Estimates, from a fitted model

Table. ML-estimated bulk modulus B [GPa].
Ba2Ge2PbO8, 74
VYSe4, 47.9
ZrAs1.7N0.3, 136
Nb0.99Sb0.01, 173
BaO6, 24.4
ZrFeF6, 10.9
Mn4P2O9, 108
cubic Ru4CeGe12 (Im-3), 130
orthorhombic FeEu (Cmcm), 32.2
SnCa8O10, 114
RhGe4, 115
Sr5As3, 40.5
Cu0.1Co0.9O2H2, 57
Nb2TlC, 169
AlSr2O4, 129
GaCrSr2O5, 129
Ca2BaSb2, 30.4
Zn0.96Cu0.03Pb0.01C0.9Ge0.1O3, 124
La0.6Nd0.4B6, 176
LaOs4O12, 165
Zr2.86N3.31O0.69, 221
Ti6Fe4Si2Sn3C3, 154
Ba2B2CO6, 59
TiB2Te5, 24.6